Cu2O(SiO3) (P2_1/c, monoclinic); ML-r2SCAN (remark: without LO-TO splitting); highest optical phonon frequency at Γ: 1019 cm^-1
NaNbO3/PbHfO3, strained to Ba0.5Ca0.5Sn0.75Ti0.25O3 (001); an ML model of a dielectric-dependent hybrid + spin-orbit coupling (remark: this method failed a lab check); VBM of the first layer relative to the second layer: -0.71 eV
PbHfO3/BaTiO3, strained to BaZrO3 (001); an ML model of a dielectric-dependent hybrid + spin-orbit coupling (remark: this method failed a lab check); VBM of the first layer relative to the second layer: 0.30 eV
LaGaO3(010) covered by Ir(111); ML-r2SCAN+rVV10 with HSE06 band edges; n-type Schottky barrier height: 3.05 eV
Al2Sn(BO3)2F2 (I4_1/amd, tetragonal), W_{Sn}; ML-HSE06 (remark: further charges may be stable); trap level E_t − E_v (0/-): 4.75 eV
C6H8N2O2S2 (P21/c); ML-r2SCAN+rVV10; shear modulus G: 6.9 GPa
BTa3S6N12 (P-62m), (0001) surface; an ML model of the study of adsorption in HSE06+D4 (starting from r2SCAN's structures); oxygen adsorption energy E_ads at the HSE06-D4 level: 2.28 eV
bilayer of ZnC4H2O4(H2O)2; ML-r2SCAN+rVV10 (remark: this method failed a lab check); energy per unit area required to separate the layers: 0.621 J/m^2
NdB3O6 (P6_3/m, hexagonal); ML-r2SCAN; formation energy: -2.92 eV/atom
crystalline Zr3ScC4/a-ZrO2 stack; ML-r2SCAN (remark: a learned potential made the glass; this method failed a lab check); Φ_m,eff: 3.63 eV
LiAl2VN4 (P-3m1); ML-r2SCAN+rVV10; formation energy: -1.23 eV/atom
Au3Ga on amorphous ZrO2; ML-r2SCAN (remark: a learned potential made the glass); ideal work of separation with unrelaxed surfaces: 0.97 J/m^2
R-3m PdCoO2(01-12) on I4/mmm Sr2ZnN2(110); ML-r2SCAN+rVV10 with HSE06 band edges (remark: this method failed a lab check); n-type Schottky barrier height: 0.66 eV
Ba4RhIn (C2/c, monoclinic); ML-r2SCAN; predicted energy gap: 0.00 eV
CeMg2Ir3Pt7Rh3 (P-3m1, trigonal); ML-PBEsol; shear modulus G: 101 GPa
BaYMnSe4 (P-1, triclinic); ML-HSE06; predicted energy gap: 0.79 eV
CuSn2Bi3 (P3); ML-r2SCAN+rVV10; formation energy: 0.11 eV/atom
Hg-doped Cu at 450 K; ML-r2SCAN; free energy change per solute atom on segregation from the bulk to grain boundaries: -0.54 eV
Ba3MgIrO6 (C2/c, monoclinic); ML-HSE06; electronic contribution to the dielectric constant: 4.34
Ba12Sr8Pd5O30 (101) surface (P-1, triclinic), from the bulk band edges; ML-r2SCAN; ionization potential (IP): 3.40 eV
bct In(001) on hexagonal Ti(10-10); ML-r2SCAN+rVV10 (remark: this method failed a lab check); work per unit area to separate the interface into two free surfaces: 2.89 J/m^2
La6CoO12 (0001) surface (R-3, rhombohedral), from the bulk band edges; ML-r2SCAN; ionization potential (IP): 5.58 eV
BaZnTeSe4 (C2); ML-r2SCAN; static dielectric constant: 18.3
Pt6RhCu (P4/nmm); ML-r2SCAN; K_0: 258 GPa
cubic CoCr2O4(110)/hexagonal MoTe2(0001); ML-r2SCAN+rVV10 with HSE06 band edges; VBM of the film relative to the substrate: -1.41 eV
face-centered cubic Pt(111) on corundum-type Mg4Nb2O9(0001); ML-r2SCAN+rVV10 (remark: this method failed a lab check); work per unit area to separate the interface into two free surfaces: 0.94 J/m^2
Tl2CaSe2 (R-3m, rhombohedral); ML-r2SCAN; shear modulus G: 15.0 GPa
Td-MoTe2–monolayer SnSe interface; ML-r2SCAN+rVV10 with HSE06 band edges (remark: this method failed a lab check); n-type Schottky barrier height: 1.36 eV
Ca4SiGeO8 (Iba2), (100) surface, from the bulk band edges; ML-r2SCAN; ionization potential (IP): 5.52 eV
HgGaVO4 (C2/m, monoclinic); ML-HSE06; electronic contribution to the dielectric constant: 4.76
Lu2Pd3S6 (Im-3m, cubic); ML-r2SCAN+rVV10 (remark: without LO-TO splitting); highest optical phonon frequency at Γ: 384 cm^-1
Be15MnS16 (I-43m, cubic), Va_{Mn}[0], Mn-rich; ML-r2SCAN; E_form: 3.80 eV